Neural-network predictions for materials that may not exist (not calculations).

We ran ML-DFT-r2SCAN on PbK<sub>3</sub>F<sub>7</sub> (Cm) and found that its hole effective mass is 15 m₀.
We ran ML-DFT-r2SCAN on a (114) slab of Rh<sub>2</sub>RuY<sub>4</sub> (I4/mmm) and found that its ΔE_H* (r2SCAN) is -1.0 eV.